Machine-learning estimates, not calculations

1. HfO2 (space group Pca21), Zr-on-Hf substitution paired with Ca substituting for Hf at nearest-neighbour distance: ML-predicted HSE06 (remark: shallow levels aren't counted) transition level above valence band (+1/0) 0.49 eV